Estimates for ideal, clean interfaces

Task: estimate the ML-predicted r²SCAN+rVV10 result for Fm-3m Rb2TeCl6(110) on P-4m2 InGaAs2(100) [zincblende (110)].
Answer: interfacial work of separation 0.31 J/m^2

Task: estimate the ML-predicted r²SCAN+rVV10 result for Co(0001)/WB(110) (remark: this method has passed no lab check, and failed one on pairs that react).
Answer: interfacial work of separation 4.27 J/m^2

Task: estimate the ML-predicted r²SCAN+rVV10 result for Ti2O(0001) on a Ta3B2(100) substrate.
Answer: interfacial work of separation 4.86 J/m^2

Task: estimate the ML-predicted r²SCAN+rVV10 result for Ti(10-10) on a cubic La(111) substrate.
Answer: interfacial work of separation 2.7 J/m^2

Task: estimate the ML-predicted r²SCAN+rVV10 result for Ce(111)/HfGeO4(001) (remark: this method failed a lab check: a work of adhesion's change between two substrates).
Answer: interfacial work of separation 2.78 J/m^2

Task: estimate the ML-predicted r²SCAN+rVV10 result for LaPt2(100) on a TiIr3(110) substrate.
Answer: interfacial work of separation 3.99 J/m^2

Q: What does ML-predicted r²SCAN+rVV10 give for TlI(111) on a CuGaSe2(110) substrate?
A: The interfacial work of separation is 0.29 J/m^2.

Task: estimate the ML-predicted r²SCAN+rVV10 result for W5Si3(100) on a MgAg(100) substrate.
Answer: interfacial work of separation 2.19 J/m^2

Q: What does ML-predicted r²SCAN+rVV10 give for CuTe(001) on a CuAlS2(110) substrate (remark: this method failed a lab check: work of separation)?
A: The interfacial work of separation is 0.22 J/m^2.

Q: What does ML-predicted r²SCAN+rVV10 give for RhSi(110) on a cubic CdS(110) substrate (remark: this method failed a lab check: work of separation)?
A: The interfacial work of separation is 1.03 J/m^2.

Task: estimate the ML-predicted r²SCAN+rVV10 result for IrSi(011) on a Cu3Ge(100) substrate.
Answer: interfacial work of separation 2.5 J/m^2

Task: estimate the ML-predicted r²SCAN+rVV10 result for Pb(001)/Sr-terminated SrVO3(001) (remark: this method has passed no lab check, and failed one on pairs that react).
Answer: interfacial work of separation 0.59 J/m^2

Q: What does ML-predicted r²SCAN+rVV10 give for NdSe(100) on a ZnAl2O4(100) substrate (remark: this method failed a lab check: work of separation)?
A: The interfacial work of separation is 2.51 J/m^2.

Task: estimate the ML-predicted r²SCAN+rVV10 result for TiW(100) [bcc (100)] on a MgF2(100) substrate (remark: this method failed a lab check: work of separation).
Answer: interfacial work of separation 0.93 J/m^2

Q: What does ML-predicted r²SCAN+rVV10 give for I41md NbP(101) on Pm-3m PrHg(100)?
A: The interfacial work of separation is 3.19 J/m^2.

Q: What does ML-predicted r²SCAN+rVV10 give for Pm-3m SrTl(110) on Fm-3m InTe(100)?
A: The interfacial work of separation is 1.11 J/m^2.